Estimates, from a fitted model

For each compound: ML-estimated band gap [eV]; ML-estimated Vickers hardness [GPa]; ML-estimated thermal conductivity [W m⁻¹ K⁻¹]
Na1.8048K0.1152O0.96Cd0.12, 3.08 2.40 2.5
Fe2SiSe3.98Te0.02, 0.75 2.47 1.7
NaB₃V₂S₁₀, 1.55 3.07 2.0
Sn₀.₃Ga₀.₇O₂, 3.95 10.6 12
Ti₀.₀₁₉Ge₀.₉₉TeW₀.₀₀₁, 0.66 1.11 1.7
ZrAl2O5, 5.94 13.4 7.1
Sn5Bi6Se14 [P21/m], 0.51 0.96 0.66
BaB₁.₂Al₀.₈S₄, 4.07 2.96 1.6
EuGdAgSe3, 1.73 1.60 1.0
Li₂GeTe₀.₉Se₀.₁O₆, 4.51 3.88 4.0
ZrSe₁.₇S₀.₃ [P3̄m1, trigonal], 1.15 1.93 4.4
Li₃YInAs₃, 0.93 3.91 2.9
CuPIO6, 2.77 3.98 2.3
Sr₃BiRu₂O₉, 0.62 6.8 1.6
Tb4Te3S4 [C2/m], 1.38 2.62 2.0
Ge₀.₉₉₇Se₀.₆S₀.₄, 1.33 1.29 1.4
GeB₄S₇, 2.98 5.4 4.5
TlFeS₃, 1.06 1.56 1.7
NaGaS₂, 3.55 1.71 3.5
Na₂GeO₂.₉₂S₀.₀₈, 4.43 3.02 3.2
EuSmAg₀.₄Cu₀.₆Se₃, 1.68 2.00 1.0
NaLuP4O12, 7.58 5.3 2.2
BaLa2(P2O7)2, 7.62 5.8 2.4
Ag₄.₃₂Ca₆Sn₂.₆₈S₁₆, 2.09 2.11 0.8